Output of a DFT surrogate for materials that may not exist

Calculations on Cu3KO6PZr in P63/mcm with ML-r²SCAN+U+rVV10 yield an effective mass of a hole (m*_h) of 4 m_0.

With an ML model of a dielectric-dependent hybrid+SOC, we obtain for the Sr0.5Pb0.5ZrO3–SrSnO3 heterointerface grown on CaZr0.75Hf0.25O3(001) (remark: this method failed a lab check) a valence band step from SrSnO3 to Sr0.5Pb0.5ZrO3 of 1.6 eV.